Surrogate-model predictions

Calculations on P on O's site next to Si on Ga's site in InGaZnO4 [P2/m] (an ordered alloy) with ML-predicted HSE06 hybrid DFT yield a binding energy of the complex ((P<sub>O</sub>–Si<sub>Ga</sub>)<sup>+2</sup> formed from P<sub>O</sub><sup>+1</sup> + Si<sub>Ga</sub><sup>+1</sup>, energy cost of separating the pair) of -0.12 eV.
With ML-estimated r2SCAN meta-GGA, we obtain for Ca migration by the vacancy mechanism in TiO2 [P42/mnm] (rutile, on Ti's site, paired with a vacancy of Ti, charge -6) a migration barrier of 1.9 eV.